Ca4 La4 Li6 O19 Si3 (P2/m) by ML-r²SCAN => formation energy -3.16 eV/atom
Bi1 Ga1 O4 Ru1 S2 (R3m) by ML-r2SCAN+U => formation energy -1.19 eV/atom
Gd1 H3 Lu1 O3 Y1 (Imm2) by ML-HSE => formation energy -2.35 eV/atom
In1 La8 N2 Zn1 Zr2 (Cm) by ML-r²SCAN => formation energy -0.61 eV/atom